Machine-learning estimates, not calculations

Q: What does surrogate r2SCAN+rVV10 give for Ga₂O₃(100) [C2/m] with a Ba₂Nb₅O₉(001) [P4/mmm] overlayer (remark: this method failed a lab check: work of separation)?
A: The work per unit area to separate the interface into two free surfaces is 1.65 J/m2.

Q: What does surrogate r2SCAN+rVV10 give for P63/mmc Ti3Al(0001) on Pa-3 MgTe2(100) (remark: this method failed a lab check: work of separation)?
A: The work per unit area to separate the interface into two free surfaces is 2.2 J/m2.